Rough figures, taken from calculations and perturbed at random.

The approximate r2SCAN data give the work of adhesion W_ad for rigid separation for Zr₃Bi/a-SiO₂ (remark: a learned potential made the glass) as 0.95 J/m2.
The work of adhesion W_ad for rigid separation obtained with approximate r2SCAN for Mn on amorphous HfSiO4 (remark: a learned potential made the glass) is about 2.44 J/m2.
We consider single-layer h-BN in contact with Pd(110), for which the approximate r²SCAN+rVV10 work of adhesion W_adh for rigid separation is 1.04 J/m2.
For reference, the approximate r2SCAN work of adhesion W_ad for rigid separation for crystalline Ta3Be on amorphous HfO2 (remark: a learned potential made the glass) is 3.54 J/m2.
Result for crystalline TaW/a-HfO₂ (remark: a learned potential made the glass), approximate r2SCAN level, work of adhesion W_ad for rigid separation: 3.5 J/m2.
The work of adhesion W_ad for rigid separation for largely disordered PtZr/a-ZrO₂, with 7 interfacial O atoms per nm² (remark: a learned potential made the glass), according to approximate r2SCAN, is about 3.59 J/m2.
For a system consisting of PdTa/a-HfO₂ (remark: a learned potential made the glass), the approximate r2SCAN work of adhesion W_ad for rigid separation is 2.72 J/m2.
In the case of Ir/a-SiO₂ (remark: a learned potential made the glass), the work of adhesion W_ad for rigid separation from approximate r2SCAN is 0.15 J/m2.
Approximate r2SCAN | MgW/a-SiO₂ (remark: a learned potential made the glass) | work of adhesion W_ad for rigid separation | 1.40 J/m2
In approximate r2SCAN, the work of adhesion W_ad for rigid separation associated with Sn on amorphous Al2O3 (remark: a learned potential made the glass) is 0.68 J/m2.
The approximate r2SCAN number for the work of adhesion W_ad for rigid separation of crystalline HfTaC₂/a-ZrO₂, with 2 interfacial O atoms per nm² (remark: a learned potential made the glass) is 4.2 J/m2.
Our approximate r²SCAN+rVV10 estimate of the work of adhesion W_adh for rigid separation for single-layer SnSe in contact with 1T-TaS₂ is about 0.27 J/m2.
Within approximate r²SCAN+rVV10, the work of adhesion W_adh for rigid separation for monolayer MoS2 on Tl(0001) comes to about 0.5 J/m2.
In approximate r2SCAN, the work of adhesion W_ad for rigid separation associated with Hf/a-SiO₂ (remark: a learned potential made the glass) is 3.10 J/m2.
In approximate r2SCAN, the work of adhesion W_ad for rigid separation associated with crystalline Mo₃Pb/a-Al₂O₃, with 2 interfacial O atoms per nm² (remark: a learned potential made the glass) is 2.0 J/m2.
The work of adhesion W_ad for rigid separation obtained with approximate r2SCAN for crystalline Ni/a-ZrO₂, with 4.5 interfacial O atoms per nm² (remark: a learned potential made the glass) is about 2.65 J/m2.
